{"formula": "RhAu2In8", "sg": "C2/m", "xc": "ML-r²SCAN", "interband ε2 (1.25 eV)": 47.1}
{"formula": "Ni3Bi", "sg": "Cmcm", "xc": "ML-r²SCAN", "elastic constant (C11) [GPa]": 171}